Estimates, from a fitted model

# ML-estimated thermal conductivity [W/mK]; ML-estimated bulk modulus B [GPa]; ML-estimated Debye temperature [kelvin]; ML-estimated Young's modulus E [gigapascals]; ML-estimated hardness [GPa]
PCO3 = 6.3 14 300 24.7 4.0
PbBr4 = 0.55 11 102 12.8 0.42
Au5Ga4 = 30.9 100 180 76 2.7
BaSiAg2Se4 = 0.469 42 178 41.1 1.7
Mg5Al2Sb6 = 2.80 44 243 57 2.3
Ca2Yb2Cu5O10 = 3.28 110 373 130 6.3
CaNiPb = 15.1 61 209 67 3.1
Mg2Sn0.27Ge0.73 = 3.81 51 438 95 4.5
Mg2Fe3 = 15.8 90 399 114 4.2
TbRu4Ge12 = 3.21 130 361 171 6.5
CuBaSO = 1.72 58 264 69 2.6
Zn1.7Sn0.3N2 = 9.8 150 477 186 7.9
BeAl1.96Cr0.04O4 = 25.2 240 1032 389 18
CdBi = 10.2 35 119 35.5 0.8
MnSi2 = 10.3 150 729 291 12
Cd(SbF6)F (Imma, orthorhombic) = 2.08 27 246 44.1 1.9
Ba3TiSO8 = 1.33 69 334 89 4.2
Sc0.19Yb1.81Si2O7 = 4.22 150 499 189 10
Rb5Eu2Si4O13F = 2.36 68 336 86 6.0
CaGeN2 = 13.4 130 515 164 10
I41/a LiEr0.3Lu0.7F4 = 3.80 80 360 91 2.5
NaFe2MnCr3O12 = 3.07 75 427 91 6.6
Li0.1Ag0.9PS2 = 0.75 28 202 31.8 1.5
Nd6Sn2NiO14 = 1.64 150 418 169 8
BiN = 9.3 76 239 125 3.2
LaN9C6 = 4.86 36 330 40.3 4.1
Ta4Ni4Se7 = 2.64 75 234 95 3.3
BaLiCd2Si2P5 = 1.93 59 317 84 6.0
CoPSe = 15.6 150 507 263 12
NbCu3Se0.32S3.68 = 3.14 44 289 64 3.5
Cs4AsF7 = 0.51 20 156 21.2 1.0
WTe0.3Se1.7 = 14.4 50 218 84 3.7